Neural-network predictions for possibly hypothetical materials (not calculations).

## La4Ti3O12 (0001) [R-3]/CuGaSe2 (101) [I-42d] junction
ML-r2SCAN+rVV10 results
shortest distance across: 1.86 Å

## PtGa2Br8 (#12)
ML-r2SCAN+rVV10 results
electron density of states mass: 6.9 m_e

## Pd2ZrPb (#225)
ML-r²SCAN results
interband ε2 (2 eV): 15.3

## NaHS2O7 (#2)
ML-r²SCAN results
density: 2.45 g/cm³

## NaBi2O3F (Cmc21)
ML-r2SCAN+rVV10 and r2SCAN results
mean longitudinal polar phonon: 47.6 meV

## ScTiSb2 (#129)
ML-r²SCAN results
universal anisotropy index: 0.67

## FeRh6P4 (#174)
ML-r²SCAN results
interband ε2 (0.5 eV): 42.4

## Na3POSe3 (#36), (1 0 0) surface, from the bulk band edges
ML-r²SCAN results
electron affinity: 2.89 eV